# A fitted model's guesses

[ML-r²SCAN+U] V2Nb4Mg3O18 (space group #60): ZPVE = 74.4 meV atom⁻¹
[ML-r²SCAN] LiBa4NbO4(CO3)2 (space group I-42m): ZPVE = 72.8 meV atom⁻¹